Surrogate-model predictions

ML-r²SCAN run on amorphous Nb65Zr35 oxide (remark: a learned potential made the glass) finished: static relative permittivity εr = 23.1